# Output of a DFT surrogate for known or invented materials (not calculations)

With ML-r2SCAN+rVV10, we obtain for S5H2ZnAs5 [Pna21] a VB1–VB2 splitting of 0.00 eV.